Q: What does ML-r²SCAN+rVV10 with HSE06 band edges give for a Pt<sub>3</sub>Sn(111) contact to single-layer antimonene (remark: this method failed a lab check)?
A: The n-type Schottky barrier is 0.8 eV.